Estimates for ideal, clean interfaces

[ML-estimated r²SCAN+rVV10] CaO₂H₂(0001) (P3̄m1) on an YVO₄(100) (I4₁/amd) substrate: separation work = 0.42 J/m2
[ML-estimated r²SCAN+rVV10] LaRu₂(100) (Fd3̄m) on an YB₂(112̄0) (P6/mmm) substrate: separation work = 3.5 J/m2
[ML-estimated r²SCAN+rVV10] Fd-3m YRh2(100) on R-3m Sb2Te3(0001) (remark: this method failed a lab check: work of separation): separation work = 2.27 J/m2
[ML-estimated r²SCAN+rVV10] Ge₂ON₂(010) (Cmc2₁) on a Be₂C(111) (Fm3̄m) substrate: separation work = 2.32 J/m2
[ML-estimated r²SCAN+rVV10] Ti₂N(210) (P4₂/mnm) on a Cu₂GeTe₃(010) (Imm2) substrate: separation work = 2.13 J/m2
[ML-estimated r²SCAN+rVV10] Pm-3m FeCo(110) on P63/mmc InGaO3(11-20) (remark: this method failed a lab check: work of separation): separation work = 2.04 J/m2
[ML-estimated r²SCAN+rVV10] Pm-3m ErMg(111) on R-3m RbPrSe2(0001) (remark: this method failed a lab check: work of separation): separation work = 0.4 J/m2
[ML-estimated r²SCAN+rVV10] Pm-3m ScPt(111) on Pnma BaCu2S2(101) (remark: this method failed a lab check: work of separation): separation work = 1.68 J/m2
[ML-estimated r²SCAN+rVV10] Fm-3m Rh(111) on I4/mmm HfH2(112): separation work = 3.79 J/m2
[ML-estimated r²SCAN+rVV10] K₂PtS₂(001) (Immm) on a CdSe(112̄0) (P6₃mc) substrate: separation work = 0.27 J/m2
[ML-estimated r²SCAN+rVV10] LiH(100) (Fm3̄m) on a KMgF₃(110) (Pm3̄m) substrate: separation work = 0.45 J/m2
[ML-estimated r²SCAN+rVV10] CuS(0001) (P6₃/mmc) on a Bi₂O₂Se(101) (I4/mmm) substrate (remark: this method failed a lab check: work of separation): separation work = 0.67 J/m2
[ML-estimated r²SCAN+rVV10] RbTmO₂(101̄1) (R3̄m) on a NaF(100) (Fm3̄m) substrate: separation work = 0.26 J/m2
[ML-estimated r²SCAN+rVV10] Pd₃S(111) (Cmcm) on a CaSe(100) (Fm3̄m) substrate (remark: this method failed a lab check: work of separation): separation work = 1.26 J/m2
[ML-estimated r²SCAN+rVV10] P63/mmc Zr(10-11) on P42/mnm ZnF2(100) (remark: this method failed a lab check: work of separation): separation work = 3.24 J/m2
[ML-estimated r²SCAN+rVV10] TiRe(110) (Pm3̄m) on a KErTe₂(101̄4) (R3̄m) substrate (remark: this method failed a lab check: work of separation): separation work = 1.69 J/m2
[ML-estimated r²SCAN+rVV10] Pm-3m CoGa(111) on Pm-3m VRh3(111): separation work = 4.39 J/m2
[ML-estimated r²SCAN+rVV10] Cu(001) bonded to tetragonal zirconia-type HfO₂(001) (remark: this method failed a lab check: a work of adhesion's change between two substrates): ideal work of separation (W_sep) = 1 J/m2
[ML-estimated r²SCAN+rVV10] NiO(100) (Fm3̄m) on a CdGeAs₂(100) (I4̄2d) substrate: separation work = 0.91 J/m2
[ML-estimated r²SCAN+rVV10] Ni₃B(010) (Pnma) on a TiB₂(101̄1) (P6/mmm) substrate: separation work = 5.17 J/m2
[ML-estimated r²SCAN+rVV10] Fe₂B(001) (I4/mcm) on a TaGe₂(101̄1) (P6₂22) substrate: separation work = 3.49 J/m2
[ML-estimated r²SCAN+rVV10] Pnma BaI2(001) on Immm CsS(010): separation work = 0.48 J/m2
[ML-estimated r²SCAN+rVV10] In(101) (I4/mmm) on a BiNbO₄(010) (Pnna) substrate (remark: this method failed a lab check: work of separation): separation work = 0.9 J/m2
[ML-estimated r²SCAN+rVV10] Pm-3n Nb3Sn(111) on Fm-3m Cs2PtCl6(111) (remark: this method failed a lab check: work of separation): separation work = 1.47 J/m2
[ML-estimated r²SCAN+rVV10] YAg(100) (Pm3̄m) on a TaRuSb(110) (F4̄3m) substrate (remark: this method failed a lab check: work of separation): separation work = 3.19 J/m2
[ML-estimated r²SCAN+rVV10] PrB₆(111) (Pm3̄m) on a ZrTe₂(0001) (P3̄m1) substrate: separation work = 0.45 J/m2
[ML-estimated r²SCAN+rVV10] Pnma PtSi(100) on I4/mmm Li2CN2(101) (remark: this method failed a lab check: work of separation): separation work = 0.83 J/m2
[ML-estimated r²SCAN+rVV10] TaB(001) (Cmcm) on a MoP(101̄1) (P6̄m2) substrate: separation work = 5.87 J/m2
[ML-estimated r²SCAN+rVV10] Co(100) (Fm3̄m) on a RbDyO₂(0001) (R3̄m) substrate (remark: this method failed a lab check: work of separation): separation work = 0.4 J/m2
[ML-estimated r²SCAN+rVV10] P-6m2 MoC(10-10) on Pnma LaLuO3(001) (remark: this method failed a lab check: work of separation): separation work = 1.82 J/m2
[ML-estimated r²SCAN+rVV10] Ni(110) (Fm3̄m) on an ErSb(100) (Fm3̄m) substrate: separation work = 2.63 J/m2
[ML-estimated r²SCAN+rVV10] Y₂C₃(100) (I4̄3d) on a TmAu(100) (Pm3̄m) substrate: separation work = 2.74 J/m2